Rough figures, taken from calculations and perturbed at random

compound; space group; case; functional; remark; result
ZrSiO4; -; +4 state of Hf_i, zircon-type; approximate HSE06; -; rate-limiting migration barrier (along [0 0 1]) 1 eV
hafnon (HfSiO4); -; La atom occupying a Hf site paired with La on the Hf site; approximate HSE06; -; binding energy with the Fermi level at mid-gap -0.19 eV
4H-SiC; -; Si-site Sn with an adjacent Si vacancy, q = 0, unpaired electrons: 2; approximate r2SCAN; -; migration barrier (within the (0 0 1) plane) 5.65 eV
cuprite Cu2O; -; Mg replacing a Cu atom next to substitutional Zn on the Cu sublattice; approximate HSE06; the host may rearrange around Mg_Cu–Zn_Cu(0); complex binding energy with E_F at mid-gap 0.23 eV
silicon; -; vacancy-mediated As_Si (V_Si partner), q = 0, unpaired electrons: 1; approximate HSE06; -; kinetic barrier to long-range diffusion (in all three dimensions) 1.08 eV
monoclinic ZrO2; -; vacancy on the O sublattice next to a vacancy on the O sublattice; approximate HSE06; -; transition level above valence band (0/-1) 4.97 eV
beta-Ga2O3; C2/m; Mg_Ga-Mg_Ga pair; approximate HSE06; -; binding energy (positive if they attract) (Mg_Ga(-1) + Mg_Ga(0) → Mg_Ga–Mg_Ga(-1)) -0.28 eV
zinc-blende ZnS; -; 0 state of interstitial W atoms; approximate r2SCAN; "The program warned of excitonic_instability at the lowest form or on the highest hop, so an electronic state may not be the lowest; At the highest saddle the closed shell isn't the lowest electronic state; If the spin changes on the way, to 4 unpaired electrons, the barrier in r2SCAN could be as low as 0.61 eV; If the spin changes on the way, to 4 unpaired electrons, the barrier in HSE06 could be as low as 0.64 eV; If the spin changes on the way, to 2 unpaired electrons, the barrier in r2SCAN in the smaller cell could be as low as 0.98 eV"; migration barrier (in all three dimensions) 1.12 eV
alpha-Al2O3; R-3c; C_Al-V_Al pair; approximate HSE06; "C_Al–v_Al(-3) may not be converged; v_Al can rearrange into a lower defect"; binding energy (positive if they attract) (C_Al(0) + v_Al(-3) → C_Al–v_Al(-3)) 1 eV
zinc-blende SiGe; -; complex of tin on the germanium site and a V_Si vacancy, an ordered alloy; approximate HSE06; Sn_Ge(0) can rearrange into a lower defect; neutral-state association energy 0.86 eV
zinc-blende InP; F-43m; substitutional C on the P site immediately neighbouring Si substituting for In; approximate HSE06; -; binding energy (Fermi level at the valence band's top) 0.44 eV
hexagonal La2O3; P-3m1; nearest-neighbour pair of N on the O sublattice and the Ge_La substitutional defect; approximate HSE06; -; charge transition level (+3/+2) below the conduction band minimum 3.52 eV
zinc-blende BN; -; C_B substitution paired with a missing B atom; approximate HSE06; -; neutral binding energy 4.94 eV
c-In2O3; -; N on the O site paired with a Ti_In substitution; approximate HSE06; -; association energy for N_O(+1) + Ti_In(+1) → N_O–Ti_In(+2) 0.22 eV
monoclinic HfO2; P21/c; nearest-neighbor pair of an extra, interstitial Cu atom and Mg replacing a Hf atom; approximate HSE06; -; charge-conserving binding energy for Mg_Hf(-1) + Cu_i(+2) → Mg_Hf–Cu_i(+1) 1.81 eV
InGaZnO4; P2/m; Ta_i [+5], ordered crystalline; approximate HSE06; "The r2SCAN search in the smaller supercell gave a path whose top lies 0.4 eV above this path's highest saddle in that same cell; In r2SCAN a form with the displaced host atom further from the guest, or the host further rearranged, lies up to 1.2 eV below the lowest compact form"; migration barrier (along [0 1 0]) 1.43 eV
bulk 2H-MoS2; -; O_S-O_S pair; approximate HSE06; -; pair binding energy at total charge 0 0.4 eV
wurtzite GaN; -; Be in place of one Ga atom paired with Mn at a Ga site; approximate HSE06; -; binding energy (positive if they attract) (Be_Ga(-1) + Mn_Ga(0) → Be_Ga–Mn_Ga(-1)) 0.53 eV
zinc-blende ZnSe; -; Ru on interstitial sites, q = 0, unpaired electrons: 2; approximate r2SCAN; -; kinetic barrier to long-range diffusion (in all three dimensions) 0.88 eV
Si2N2O; Cmc21; Si vacancy beside the N vacancy; approximate HSE06; "v_N–v_Si(-3) can rearrange into a lower defect; v_N–v_Si(-3) may not be converged; v_N–v_Si can rearrange into a lower defect; v_N can rearrange into a lower defect; the host may rearrange around v_Si(-2); v_Si can rearrange into a lower defect"; binding energy for v_N(-1) + v_Si(-2) → v_N–v_Si(-3) 5.14 eV
anatase TiO2; -; first-neighbour pair formed by the Y_Ti substitutional defect and Y occupying one Ti site; approximate HSE06; the host may rearrange around Y_Ti–Y_Ti(+1); ε(+1/0) measured down from the conduction band edge 3.11 eV
zinc-blende GaAs; -; extra, interstitial H atom beside S on the As site; approximate HSE06; -; stabilization energy of the pair in S_As(+1) + H_i(-1) → S_As–H_i(0) 0.82 eV
InGaAs2; P-4m2; interstitial Pt atoms in charge state +1, ordered zinc-blende, unpaired electrons: 1; approximate HSE06; The search reached its limit of time before it had tried every likely hop, so a lower path is likelier than usual; migration barrier (at least along [1 -1 0]) 0.48 eV
YOF; R-3m; interstitial K carrying total charge +1, rhombohedral; approximate HSE06; -; long-range migration barrier (within the (0 0 1) plane) 2.54 eV